Surrogate-model predictions (not first-principles results):

Ba0.5Sr0.5TiO3/LaSc0.5In0.5O3 on Sr0.5Ca0.5HfO3(001) by an ML model of a dielectric-dependent hybrid+SOC (remark: this method failed a lab check) -> electron barrier from the first layer into the second 2.9 eV
LaIn0.5Y0.5O3/Sr0.5Pb0.5ZrO3 on Ba0.5Pb0.5Zr0.5Sn0.5O3(001) by an ML model of a dielectric-dependent hybrid+SOC (remark: this method failed a lab check) -> electron barrier from the first layer into the second -1.1 eV
Bi0.5La0.5InO3/LaGaO3 heterojunction on a (001) PbSnO3 substrate by an ML model of a dielectric-dependent hybrid+SOC (remark: this method failed a lab check) -> electron barrier from the first layer into the second 0.6 eV
BaTiO3/PbTiO3 heterojunction on a (001) Sr0.5Ca0.5Hf0.25Sn0.75O3 substrate by an ML model of a dielectric-dependent hybrid+SOC (remark: this method failed a lab check) -> electron barrier from the first layer into the second 0.1 eV
β-Ga2O3/β-Al1.25In0.5Ga0.25O3 heterojunction on a (−201) β-Al1.5Ga0.5O3 substrate by an ML model of a dielectric-dependent hybrid+SOC (remark: this method failed a lab check) -> electron barrier from the first layer into the second 0.5 eV
β-Al0.25In0.25Ga1.5O3/β-Ga1.25Al0.75O3 heterojunction on a (010) β-In0.25Ga1.75O3 substrate by an ML model of a dielectric-dependent hybrid+SOC (remark: this method failed a lab check) -> electron barrier from the first layer into the second 0.7 eV
β-Ga1.25Al0.75O3/β-Ga0.5Al1.5O3 heterojunction on a (010) β-Ga2O3 substrate by an ML model of a dielectric-dependent hybrid+SOC (remark: this method failed a lab check) -> electron barrier from the first layer into the second 0.7 eV
SrGeO3/BiGaO3 heterojunction on a (001) AgNbO3 substrate by an ML model of a dielectric-dependent hybrid+SOC (remark: this method failed a lab check) -> electron barrier from the first layer into the second 2.0 eV
Sr0.5Ca0.5SnO3/SrZrO3 on KTaO3(001) by an ML model of a dielectric-dependent hybrid+SOC (remark: this method failed a lab check) -> electron barrier from the first layer into the second 1.5 eV
Sr0.5Ca0.5Zr0.75Sn0.25O3/Sr0.5Ba0.5HfO3 heterojunction on a (001) LaInO3 substrate by an ML model of a dielectric-dependent hybrid+SOC (remark: this method failed a lab check) -> electron barrier from the first layer into the second -0.1 eV
Y0.5Bi0.5Ga0.25Lu0.75O3/AgTa0.25Nb0.75O3 on NaSbO3(001) by an ML model of a dielectric-dependent hybrid+SOC (remark: this method failed a lab check) -> electron barrier from the first layer into the second -2.1 eV
BiAl0.75Sc0.25O3/KNbO3 on BaHf0.25Ti0.75O3(001) by an ML model of a dielectric-dependent hybrid+SOC (remark: this method failed a lab check) -> electron barrier from the first layer into the second -0.5 eV